Surrogate-model predictions

- ThIr₅ (101̄0) [P6/mmm] deposited on Na (110) [Im3̄m]: ML-r2SCAN+rVV10 ideal work of separation (W_sep) 2.09 J m⁻²
- Cu (111)/ZrSi₂ (001) stack: ML-r2SCAN+rVV10 (remark: this method has passed no lab check, and failed one on pairs that react) separation work 2.8 J m⁻²
- TiAl (110) [P4/mmm] deposited on V₆Si₅ (010) [Ibam]: ML-r2SCAN+rVV10 ideal work of separation (W_sep) 3.62 J m⁻²
- Ti₃AlN (110) [Pm3̄m] deposited on W (110) [Pm3̄n]: ML-r2SCAN+rVV10 ideal work of separation (W_sep) 5.31 J m⁻²
- I-42m Cu2CdSnTe4(103) on Pna21 ZnCl2(100): ML-r2SCAN+rVV10 ideal work of separation (W_sep) 0.44 J m⁻²
- Fd-3m HfMo2(100) on R-3c LaAlO3(01-12): ML-r2SCAN+rVV10 (remark: this method failed a lab check: work of separation) ideal work of separation (W_sep) 2.81 J m⁻²
- Au (111) [Fm3̄m] deposited on Ba₃SiO₅ (110) [I4/mcm]: ML-r2SCAN+rVV10 (remark: this method failed a lab check: work of separation) ideal work of separation (W_sep) 0.94 J m⁻²
- NdZn (100) [Pm3̄m] deposited on CdTe (110) [F4̄3m]: ML-r2SCAN+rVV10 (remark: this method failed a lab check: work of separation) ideal work of separation (W_sep) 1.48 J m⁻²
- TaNi₂ (110) [I4/mmm] deposited on Cu₃Al (100) [Pmmn]: ML-r2SCAN+rVV10 ideal work of separation (W_sep) 4.08 J m⁻²
- Ga (010)/Pd₂Si (101̄1) stack: ML-r2SCAN+rVV10 (remark: this method has passed no lab check, and failed one on pairs that react) separation work 2.42 J m⁻²
- Fm-3m ScB12(111) on P4/nmm CaHCl(001): ML-r2SCAN+rVV10 (remark: this method failed a lab check: work of separation) ideal work of separation (W_sep) 0.32 J m⁻²
- Fm-3m NbC(100) on P63/mmc CuScO2(10-10): ML-r2SCAN+rVV10 (remark: this method failed a lab check: work of separation) ideal work of separation (W_sep) 1.27 J m⁻²
- TiSi₂ (021) [Cmcm] deposited on SnS₂ (0001) [P3̄m1]: ML-r2SCAN+rVV10 (remark: this method failed a lab check: work of separation) ideal work of separation (W_sep) 1.51 J m⁻²
- P63/mmc Tm(10-10) on I4/mcm Co2B(211): ML-r2SCAN+rVV10 ideal work of separation (W_sep) 4.13 J m⁻²
- LaH₂ (110) [Fm3̄m] deposited on Cr (100) [Im3̄m]: ML-r2SCAN+rVV10 ideal work of separation (W_sep) 1.41 J m⁻²
- Ag (110) [Fm3̄m] deposited on LaNi₂ (110) [Fd3̄m]: ML-r2SCAN+rVV10 ideal work of separation (W_sep) 2.3 J m⁻²